Estimates for ideal, clean interfaces

{"compound": "Pm-3m PrCd(100) on I41/amd WB(112)", "method": "estimated r2SCAN+rVV10", "separation work [J/m2]": 3.08}
{"compound": "Im-3m Cr(100) on I4/mmm TaNi2(112)", "method": "estimated r2SCAN+rVV10", "separation work [J/m2]": 4.04}
{"compound": "I4/mcm Ta2Si(112) on Pm-3m ScPt3(111)", "method": "estimated r2SCAN+rVV10", "separation work [J/m2]": 4.37}
{"compound": "I4/mmm BaO2(110) on C2/m HgCdO2(100)", "method": "estimated r2SCAN+rVV10", "separation work [J/m2]": 0.63}
{"compound": "Pnma Ru2Si(100) on Immm LiC(101)", "method": "estimated r2SCAN+rVV10", "remark": "this method failed a lab check: work of separation", "separation work [J/m2]": 2.15}
{"compound": "P6/mmm YSi2(10-10) on P42/mnm TiO2(100)", "method": "estimated r2SCAN+rVV10", "remark": "this method failed a lab check: work of separation", "separation work [J/m2]": 0.7}
{"compound": "P6/mmm TaB2(0001) on Pm-3n Nb3Pt(110)", "method": "estimated r2SCAN+rVV10", "separation work [J/m2]": 5.95}
{"compound": "P63/m Nb3S4(10-10) on Pnma CaH2(100)", "method": "estimated r2SCAN+rVV10", "remark": "this method failed a lab check: work of separation", "separation work [J/m2]": 1.45}
{"compound": "Fd-3m YIr2(111) on I-42d AgAlTe2(110)", "method": "estimated r2SCAN+rVV10", "remark": "this method failed a lab check: work of separation", "separation work [J/m2]": 1.99}
{"compound": "Pmc21 ScAlN2(010) [wurtzite (10-10)] on Fm-3m KCl(100)", "method": "estimated r2SCAN+rVV10", "separation work [J/m2]": 0.75}
{"compound": "Cmcm Hf3AlN(001) on P-3m1 ZrSe2(0001)", "method": "estimated r2SCAN+rVV10", "remark": "this method failed a lab check: work of separation", "separation work [J/m2]": 1.58}
{"compound": "I4/mmm La2O2Te(101) on R-3m NaHoS2(0001)", "method": "estimated r2SCAN+rVV10", "separation work [J/m2]": 1.27}
{"compound": "Na(110)–TaN(11−20) (ε-TaN type) interface", "method": "estimated r2SCAN+rVV10", "remark": "this method has passed no lab check, and failed one on pairs that react", "ideal work of separation (W_sep) [J/m2]": 1.3}
{"compound": "P63/mmc Tm(10-10) on P4/mbm Hf3Ge2(100)", "method": "estimated r2SCAN+rVV10", "separation work [J/m2]": 2.86}
{"compound": "P6/mmm HfB2(10-11) on Fm-3m DyH2(111)", "method": "estimated r2SCAN+rVV10", "separation work [J/m2]": 2.28}
{"compound": "I4/mmm ZrAl3(101) on Fm-3m Pd(110)", "method": "estimated r2SCAN+rVV10", "separation work [J/m2]": 5.18}